Surrogate-model predictions

compound, functional, work of separation [J/m²]
HfMo2(110) [Fd-3m] deposited on Ir2P(110) [Fm-3m], ML-r²SCAN+rVV10, 5.32